Approximate values from a learned model for possibly hypothetical materials (not calculations)

Formula  Space group  Case  Functional  Remark  Ionization energy [eV]
RaCaH4  Pnma  (112) surface  ML-r2SCAN meta-GGA  -  4.70
La6Dy9S20F5  P21/c  (010) face  ML-r2SCAN meta-GGA  4f levels left out  5.78
barium lanthanum iron oxide (BaLaFeO4)  Cmc21  (010) face  ML-r2SCAN meta-GGA  -  3.54
BaCa4TiCoN6  P2/m  (201) surface  ML-r2SCAN meta-GGA  -  2.46
Sr2CaAsN  Imma  (011) face  ML-r2SCAN meta-GGA  -  2.28
ZrGeO4  I41md  (100) face  ML-r2SCAN meta-GGA  -  7.76
mercury vanadium oxide (HgV4O11)  C2/m  (100) face  ML-r2SCAN meta-GGA  -  8.27
strontium praseodymium oxide (Sr3Pr2O6)  Cmcm  (112) face  ML-r2SCAN meta-GGA  4f levels left out  3.80